Values estimated by a neural network for possibly hypothetical materials.

crystal & space group & functional & result \\
\hline
NaAgO & I4/mmm, tetragonal & ML-hybrid DFT (HSE06) & predicted direct gap E$_{g}$,dir with spin-orbit coupling included 2.6 eV \\
La$_{6}$CuBi$_{2}$ & P321, trigonal & ML-r2SCAN+rVV10 & spin polarization of the current 16 % \\